Rough figures, taken from calculations and perturbed at random.

Turning to a molybdenum–vacancy defect pair (Mo$_\text{In}$–Va$_\text{In}$) in bixbyite In$_{2}$O$_{3}$, the approximate DFT-r2SCAN metastable transition level above valence band (+2/+1) amounts to about 0.4 eV.
The value we adopt for the approximate DFT-r2SCAN metastable transition level above valence band (-3/-4) of Ga on Hf's site next to La on Zr's site in HfZrO4 (Pc, an ordered alloy) (remark: some electrons of Ga_Hf–La_Zr(-4) may be the host's own; the host may rearrange around Ga_Hf–La_Zr(-4)) is 4.67 eV.
The short answer is that the approximate DFT-HSE06 metastable transition level above valence band (+1/0) for a fluorine–hydrogen defect pair (F$_\text{O}$–H$_\text{i}$) in baddeleyite (ZrO$_{2}$) is about 2.73 eV.
The approximate DFT-r2SCAN prediction for the metastable transition level above valence band (-1/-2) of a vacancy–vacancy defect pair (Va$_\text{Zn}$–Va$_\text{Zn}$) in zinc-blende ZnSe (remark: v_Zn–v_Zn can rearrange into a lower defect) is 0.63 eV.
